Estimates from a network trained on simulations for materials that may not exist

When the dilute limit of Ir doping in face-centered cubic gold is calculated with ML-DFT-r2SCAN, the solution energy E_sol (elemental solute reference) is 1.30 eV.

We ran ML-DFT-r2SCAN on vanadium oxide (V29O16) in No. 166 and found that its formation energy per atom is -1.59 eV/atom.